Machine-learning estimates (not calculations).

Within ML-r2SCAN+U, Cr1 F6 Ir1 (R-3, no. 148) is found to have a highest phonon frequency ω_max of 656 cm^-1.

Be1 In2 S4 (P2/m, no. 10) was studied in ML-r2SCAN+rVV10 shifted to the HSE06 gap, where its long-wavelength birefringence equals 0.09.

Al6 Co6 Sc7 Si16 (Cm, no. 8) was studied in ML-r²SCAN, where its interband imaginary permittivity ε″ at 1.5 eV equals 25.

Within ML-HSE, Ge2 Nb1 Rb2 Se1 (C2/m, no. 12) is found to have a predicted fundamental gap including spin–orbit effects of 0.4 eV.

Within ML-r2SCAN+U, Ca2 Na14 O9 (P-3, no. 147) (T/K = 300) is found to have a c-axis lattice thermal conductivity of 3.4 W/(m K).

Within ML-r²SCAN, Ga3 La1 (Pnma, no. 62) is found to have a C66 of 53 GPa.

Within ML-r²SCAN, Ba6 Bi1 Ta1 (Pm-3, no. 200) is found to have a binding energy per atom relative to free atoms (SOC included) of 2.7 eV/atom.

Na2MgTlF7 (R3m) was studied in ML-r2SCAN shifted to the HSE06 gap, where its Vd equals 49.

a gallium phosphide (110)/strontium titanate (110) junction was studied in ML-r2SCAN+rVV10, where its interface dipole barrier equals 1.5 eV.

Cu2 S3 Si1 (Cc, no. 9) was studied in ML-r²SCAN, where its RI equals 2.8.

Within ML-r²SCAN, Be1 O3 Sr2 (C2/c, no. 15) (T/K = 300) is found to have a lattice component of thermal conductivity (κl) of 2.3 W/(m K).

Cl1 Cu4 F3 Hg4 S4 (C2/c, no. 15) was studied in ML-r2SCAN shifted to the HSE06 gap, where its absorption coefficient at 589 nm from direct transitions equals 1 per μm.

Within ML-r2SCAN shifted to the HSE06 gap+SOC, Bi1 O12 Sb2 Sc1 W2 (I4mm, no. 107) is found to have a lowest photon energy with direct absorption coefficient α_dir ≥ 10 μm⁻¹ of 3.9 eV.

Within ML-r²SCAN, Be2 Hf1 O4 (C2/m, no. 12) is found to have a F_vib(600 K) of 10 meV atom⁻¹.

Ba3Au3Ga (C2/m) was studied in ML-r²SCAN, where its rms Fermi velocity ⟨v_F²⟩^(1/2) equals 3.2 ×10⁵ m/s.

Within ML-r2SCAN+rVV10, amorphous Sb31Se69 (remark: a learned potential made the glass) is found to have a mean bond distance of 2.61 angstrom.

Within ML-r²SCAN, Cd1 Mg1 S10 Zn8 (Cmc2_1, no. 36) is found to have an electron effective mass along c of 0.21 mₑ.

Within ML-r²SCAN, Ag2 Sr3 Zn4 (C2/m, no. 12) is found to have a dielectric loss factor ε″ at 633 nm wavelength of 10.

Within ML-r²SCAN, Cr22 Ge16 Nb11 Sn8 (Fmmm, no. 69) is found to have a λ × ρ0 of 39 ×10⁻¹⁶ Ω m².

Ge1 Ni6 O24 Ta3 (R3, no. 146) was studied in ML-r²SCAN, where its band-gap shift per unit pressure equals 4 meV/GPa.

Within ML-r²SCAN, B2 S2 Se2 Zn1 (C2, no. 5) is found to have a largest longitudinal open-circuit electric field per unit uniaxial stress of 18 mV m/N.

Within ML-r2SCAN+rVV10, the (110) surface of Li2Te (Fm-3m) is found to have a predicted surface gap of 2.9 eV.

AlOF (aluminum oxyfluoride) (Fddd, no. 70) was studied in ML-r²SCAN, where its volume equals 10.1 Å3/atom.

Within ML-r²SCAN, the Ag3 Na1 O2 (010) surface (Ibam, no. 72) (from the bulk band edges) is found to have an electron affinity of 4.1 eV.